Estimated by a model fitted to DFT

At the ML-r2SCAN+rVV10 level, a Cd(0001)/rutile-structured SiO₂(100) stack (remark: this method failed a lab check: a work of adhesion's change between two substrates) shows a work of separation W_sep of 0.35 J/m2. According to ML-r2SCAN+rVV10, a ZrGe(010) [Pnma]/Hf₃Te₂(001) [I4/mmm] junction has a work of separation W_sep of 0.87 J/m2. At the ML-r2SCAN+rVV10 level, a Sc₂C(0001) [P-3m1]/YNi₂(111) [Fd-3m] junction shows a work of separation W_sep of 2.54 J/m2. At the ML-r2SCAN+rVV10 level, a ZnF₂(110) [P4₂/mnm]/MgF₂(100) [P4₂/mnm] junction shows a work of separation W_sep of 0.83 J/m2. At the ML-r2SCAN+rVV10 level, a Pm(0001) [P6₃/mmc]/InAs(100) [F-43m] junction (remark: this method failed a lab check: work of separation) shows a work of separation W_sep of 2.34 J/m2. According to ML-r2SCAN+rVV10, a RuAl(111) [Pm-3m]/LaCu₂(0001) [P6/mmm] junction has a work of separation W_sep of 4.77 J/m2. According to ML-r2SCAN+rVV10, a NbGa₃(001) [I4/mmm]/SrTiO₃(100) [Pm-3m] junction (remark: this method failed a lab check: work of separation) has a work of separation W_sep of 2.39 J/m2. At the ML-r2SCAN+rVV10 level, a HoRh(100) [Pm-3m]/Ta(110) [Im-3m] junction shows a work of separation W_sep of 4.69 J/m2. At the ML-r2SCAN+rVV10 level, a Sc₅Ge₃(0001) [P6₃/mcm]/K₂PdCl₆(111) [Fm-3m] junction (remark: this method failed a lab check: work of separation) shows a work of separation W_sep of 2.85 J/m2. According to ML-r2SCAN+rVV10, a TiSe(10-10) [P6₃/mmc]/PdGa(100) [P2₁3] junction has a work of separation W_sep of 1.22 J/m2. At the ML-r2SCAN+rVV10 level, an AuSn₄(001) [Ccce]/CaPtO₃(011) [Cmcm] junction (remark: this method failed a lab check: work of separation) shows a work of separation W_sep of 1.86 J/m2. At the ML-r2SCAN+rVV10 level, a LaPd₃(111) [Pm-3m]/K₂S(111) [Fm-3m] junction (remark: this method failed a lab check: work of separation) shows a work of separation W_sep of 0.57 J/m2.